Estimates, from a fitted model

# ML-estimated enthalpy of formation ΔH_f [eV per atom]; ML-estimated Debye temperature [K]
Mn<sub>13</sub>Ir<sub>3</sub> -0.18 385
HfFe -0.29 365
Na9Fe3BiF21 -2.79 364
NH4FO4 -0.55 291
RbHoF4 -3.97 276
hexagonal Fe<sub>2</sub>Pd (P6<sub>3</sub>/mmc) -0.07 346
Ba<sub>2</sub>B<sub>3</sub>F<sub>13</sub> -3.55 294
Ca0.03LaMn0.97O3.15 -2.97 444
monoclinic KErBr<sub>4</sub> (P2<sub>1</sub>/c) -2.12 134
Rb3P (P63/mmc) -0.34 143
Na<sub>2</sub>MgO<sub>2</sub> -2.12 580
EuTl -0.55 145
Al<sub>2</sub>Ni -0.47 491
RbMgBr<sub>3</sub> -1.96 167
Cu<sub>3</sub>V<sub>2</sub> 0.07 391
NaLaO<sub>2</sub> -2.96 380
ReAg<sub>3.9</sub>K<sub>0.1</sub>NO<sub>4</sub> -0.62 170
Eu<sub>2</sub>Hf<sub>2</sub>O<sub>7</sub> -3.71 437
NaNdPbO<sub>4</sub> -2.22 327
HoPS<sub>4</sub> -1.21 270
CaMg(GeO3)2 -2.60 519
Mo<sub>2</sub>Al<sub>0.9</sub>O<sub>0.1</sub> -0.25 472
Si3Ni -0.21 542
NiSb3 -0.17 239